Surrogate-model predictions

According to ML-DFT-HSE06, a pair made of beryllium replacing hafnium and indium replacing hafnium in monoclinic HfO2 (P21/c, no. 14) has a pair binding energy (positive means attraction) for Be_Hf^{•} + In_Hf′ ⇌ (Be_Hf-In_Hf)^{×} of 1.11 eV. At the ML-predicted DFT-HSE06 level, a pair made of magnesium replacing silicon and zinc replacing silicon in ZrSiO4 (I41/amd, no. 141) shows a pair binding energy (positive means attraction) for Mg_Si^{×} + Zn_Si^{×} ⇌ (Mg_Si-Zn_Si)^{×} of 1.21 eV. At the ML-estimated DFT-HSE06 level, a pair made of tellurium replacing oxygen and a hydrogen interstitial in corundum (Al2O3) shows a pair binding energy (positive means attraction) for Te_O^{••••} + H_i^{•} ⇌ (Te_O-H_i)^{•••••} of -0.9 eV. According to ML-DFT-HSE06, a pair made of aluminum replacing gallium and molybdenum replacing gallium in β-Ga2O3 has a pair binding energy (positive means attraction) for neutral pair from neutral constituents of -0.01 eV. At the surrogate DFT-HSE06 level, a pair made of sodium replacing zirconium and sulfur replacing oxygen in monoclinic ZrO2 shows a pair binding energy (positive means attraction) for Fermi level in the middle of the gap of 0.99 eV. According to ML-estimated DFT-HSE06, a pair made of carbon replacing nitrogen and a fluorine interstitial in wurtzite GaN (P63mc, no. 186) (remark: shallow levels aren't counted) has an ε(2+/0) − Ev of 0.92 eV. According to ML-predicted DFT-HSE06, F on O's site next to F on O's site in Cu2O (Pn-3m) (remark: shallow levels aren't counted) has an ε(2+/0) − Ev of 0.49 eV. At the estimated DFT-HSE06 level, a pair made of aluminum replacing zirconium and beryllium replacing hafnium in ordered Hf0.5Zr0.5O2 (Pc, no. 7) (modeled as an ordered alloy) (remark: shallow levels aren't counted) shows an ε(+/0) − Ev of 0.85 eV.